# Estimates from a network trained on simulations for known or invented materials

When the LaScO3/LaAl0.5Ga0.5O3 heterojunction, strained to BaTiO3 (001) is calculated with an ML model of a dielectric-dependent hybrid+SOC (remark: this method failed a lab check), the electron barrier from the first layer into the second is -0.74 eV.
We ran an ML model of a dielectric-dependent hybrid+SOC on the β-AlGaO3/β-Al1.5In0.5O3 heterojunction, strained to β-Al1.25Ga0.75O3 (001) (remark: this method failed a lab check) and found that its electron barrier from the first layer into the second is -0.26 eV.
When the CaZrO3/Ba0.5Sr0.5ZrO3 heterojunction, strained to BaZrO3 (001) is calculated with an ML model of a dielectric-dependent hybrid+SOC (remark: this method failed a lab check), the electron barrier from the first layer into the second is -0.37 eV.
We ran an ML model of a dielectric-dependent hybrid+SOC on the CaSn0.5Ti0.5O3/SrTiO3 heterojunction, strained to NaTaO3 (001) (remark: this method failed a lab check) and found that its electron barrier from the first layer into the second is -1.16 eV.
When NaTaO3/CaSnO3 on Ba0.5Sr0.5Sn0.5Ge0.5O3(001) is calculated with an ML model of a dielectric-dependent hybrid+SOC (remark: this method failed a lab check), the electron barrier from the first layer into the second is 0.18 eV.
We ran an ML model of a dielectric-dependent hybrid+SOC on the β-Al0.5In0.25Ga1.25O3/β-Al0.5Ga1.5O3 heterojunction, strained to β-Al0.75Ga1.25O3 (010) (remark: this method failed a lab check) and found that its electron barrier from the first layer into the second is 0.31 eV.
We ran an ML model of a dielectric-dependent hybrid+SOC on the PbTiO3/BiSc0.5Lu0.5O3 heterojunction, strained to PbTiO3 (001) (remark: this method failed a lab check) and found that its electron barrier from the first layer into the second is 1.18 eV.
When the β-Ga2O3/β-Al0.75In0.5Ga0.75O3 heterojunction, strained to β-In0.25Ga1.75O3 (−201) is calculated with an ML model of a dielectric-dependent hybrid+SOC (remark: this method failed a lab check), the electron barrier from the first layer into the second is 0.34 eV.